# ML estimates for possibly hypothetical materials (not simulated directly)

With ML-DFT (r2SCAN), we obtain for LiSi3Sn12BiPd50 (No. 59) a density of 11 g/cm³.
Calculations on the F_S defect in arsenious sulfide (No. 2) with ML-DD-RSH-CAM (remark: further charges may be stable) yield a transition level below conduction band (0/-1) of 1.3 eV.
Calculations on VCrTi2 (P4/mmm) with ML-DFT (r2SCAN) yield a reflectance (633 nm) of 47 %.
With ML-r2SCAN+rVV10, we obtain for the (20-1) surface of Ta3VSb12O32 (P1) a tensile surface stress averaged over directions of -0.1 N/m.